Estimated by a model fitted to DFT

Formula	Case	Functional	Result
litharge-type SnO	phosphorus on the oxygen site paired with a Fe_i interstitial	ML-HSE06	binding energy for all-neutral constituents 1.4 eV
zinc-blende InP	nearest-neighbour pair of the As-on-In substitution and Ta occupying one In site	ML-estimated HSE06	binding energy (positive if they attract) (As_In(0) + Ta_In(+1) → As_In–Ta_In(+1)) 0.37 eV